Sc₂O [P3m1, No. 156] by ML-r2SCAN+U → bulk modulus B0 103 GPa
Mo₄TaSe₁₀ [P1, No. 1] by ML-r2SCAN+rVV10 → bulk modulus B0 47.8 GPa
C9H22ClNO6 [C2] by ML-r2SCAN → bulk modulus B0 15.9 GPa
MnNi₂SeTe₂ [P6₃/mmc, No. 194] by ML-r2SCAN → bulk modulus B0 64 GPa